According to ML-DFT-r2SCAN, a (11-1)-oriented InCu5Pt6 surface in P2/m, No. 10 has a specific surface energy of 1.64 J m-2.
At the ML-HSE06+SOC level, ZnSe/Al0.5Ga0.5As0.3125Sb0.6875 on Ge(110) (remark: this method failed a lab check) shows a conduction band lineup (second layer measured from the first layer) of 0.04 eV.
According to ML-RPBE, a (110)-oriented PtPd2Hf surface in P4/mmm, No. 123 has a DFT (RPBE) adsorption energy for H* of -0.45 eV.
At the ML-r²SCAN+rVV10 with HSE06 band edges level, the YAg (100)/cubic PbTiO3 (100) interface (remark: this method failed a lab check) shows an n-type barrier height of 0.06 eV.
At the ML-DFT-HSE06 level, a C-for-O substitution in Ti3HfPb4O12 in I4mm, No. 107 (remark: further charges may be stable) shows a (-/0) charge transition level above the VBM of 1.70 eV.
At the ML-DFT-r2SCAN level, CuIr3Hf4 in I4/mmm, No. 139 shows a ΔEf of -0.81 eV per atom.
According to ML-r²SCAN+rVV10 with HSE06 band edges, interstitial Sb in CdAl4Sb4S in R3m (remark: further charges may be stable) has a (0/+) charge transition level above the VBM of 0.53 eV.
At the ML-DFT-r2SCAN level, a-Pd50N22H28 (at.%, ρ = 2.009 g/cm³) (remark: a learned potential made the glass) shows an εs of 14.7.
According to ML-r²SCAN+U and PBEsol+U, SnCrCa2O6 in I4/mmm, No. 139 has a static εr of 34.9.
At the ML-DFT (LDA) level, MnSi5Pd6 in C2/m shows a bulk elastic modulus of 183 GPa.
At the ML-r²SCAN+rVV10 level, Mg3TeS6 in P-1 shows a predicted VBM–CBM gap of 1.41 eV.
At the ML-HSE06+SOC level, the interface of In0.625Ga0.375As0.6875P0.3125 with InAs1−xPx (x = 0.875), pseudomorphic on InP(001) (remark: this method failed a lab check) shows a valence band lineup (first layer measured from the second layer) of 0.26 eV.